## HfNbNi6 (P-6m2, #187)
ML-r²SCAN results
mean linear thermal expansion at 300 K: 9.3 ppm/K

## Sm3Y2Mg5Tl5 (Cm)
ML-r²SCAN, quasi-harmonic to first order results
mean linear thermal expansion at 300 K by r2SCAN: 14.9 10⁻⁶/K

## W2AlC (P63/mmc, #194)
ML-r²SCAN results
mean linear thermal expansion at 300 K: 6.6 ppm/K

## Ni3TaN4 (P63/mmc, #194)
ML-r²SCAN, quasi-harmonic to first order results
mean linear thermal expansion at 300 K by r2SCAN: 7.9 10⁻⁶/K

## U5N6 (Cm, #8)
ML-r²SCAN results
mean linear thermal expansion at 300 K: 7.5 ppm/K

## InAl2BS6 (P31, #144)
ML-r²SCAN+rVV10 results
mean linear thermal expansion at 300 K: 7.9 ppm/K

## YAu (Cmcm)
ML-r²SCAN results
mean linear thermal expansion at 300 K: 12.3 ppm/K

## alpha-Zn3V2O8
ML-r²SCAN results
mean linear thermal expansion at 300 K: 9.9 ppm/K

## Y5Sn3 (P63/mcm, #193)
ML-r²SCAN results
mean linear thermal expansion at 300 K: 10.4 ppm/K

## BeZn7S8 (F-43m, #216)
ML-r²SCAN results
mean linear thermal expansion at 300 K: 7.3 ppm/K

## NaCa4Sc2AgO8 (P1, #1)
ML-r²SCAN, quasi-harmonic to first order results
mean linear thermal expansion at 300 K by r2SCAN: 12.2 10⁻⁶/K

## Nb2Cr3Si (P63/mmc, #194)
ML-r²SCAN results
mean linear thermal expansion at 300 K: 5.8 ppm/K

## MoIrB (Cmcm, #63)
ML-r²SCAN, quasi-harmonic to first order results
mean linear thermal expansion at 300 K by r2SCAN: 6.3 10⁻⁶/K

## ScTiN2 (R-3m, #166)
ML-r²SCAN, quasi-harmonic to first order results
mean linear thermal expansion at 300 K by r2SCAN: 7.2 10⁻⁶/K

## Mg6Be3Al4Hg3S18 (I-42m, #121)
ML-r²SCAN+rVV10, quasi-harmonic to first order results
mean linear thermal expansion at 300 K by r2SCAN: 5.1 10⁻⁶/K

## VCrSc2 (Fm-3m, #225)
ML-r²SCAN, quasi-harmonic to first order results
mean linear thermal expansion at 300 K by r2SCAN: 11.8 10⁻⁶/K